formula & symmetry & case & method & remark & result \\
\hline
amorphous Si56Al32Sc12 oxide & - & - & ML-HSE06 & a learned potential made the glass & estimated band gap including tail states 5.65 eV \\
single-layer WSSe (S side down) supported on HfSiS & - & - & ML-r2SCAN+rVV10 with HSE06 band edges & this method failed a lab check & n-type SBH 0.79 eV \\
Ru₅FeV₃(221) & Cmcm & - & ML-r2SCAN & - & electron work function 4.69 eV \\
amorphous Ti48Nb25Si19W8 & - & - & ML-r2SCAN & a learned potential made the glass; the modulus is about 15% above a fully relaxed glass's & E 136 GPa \\
Pt₈Ni₂Na & C2/m & - & ML-r2SCAN & - & formation energy -0.12 eV/atom \\
Fm-3m VN(100) on I-42m Cu2HgGeS4(110) & - & - & ML-r2SCAN+rVV10 & this method failed a lab check & separation work 0.91 J/m2 \\
Ti₃Si & P4₂/n & neutral Vac(Si) defect, Si-rich regime & ML-r2SCAN & - & E_f 4.00 eV \\
Ba₂TaVO₆ & I4/mmm & - & ML-r2SCAN+U and HSE06 & - & static dielectric constant κ 29.2 \\
UNiSb₂ & P4/nmm & - & ML-r2SCAN & - & shear elastic modulus 41.7 GPa \\
InTaO₄ gate dielectric on Si & - & - & ML-r2SCAN with hybrid band edges & a learned potential made the glass; this method failed a lab check & conduction band discontinuity (InTaO₄ relative to Si) 0.10 eV \\
interface of K₀.₅Na₀.₅SbO₃ with AgTaO₃ on a (001) PbHf₀.₇₅Sn₀.₂₅O₃ substrate & - & - & an ML model of a dielectric-dependent hybrid + SOC & this method failed a lab check & CBO (AgTaO₃ relative to K₀.₅Na₀.₅SbO₃) 2.21 eV \\
Ni₄O₅(301) & I4/mmm & - & ML-r2SCAN & - & electron work function 5.27 eV \\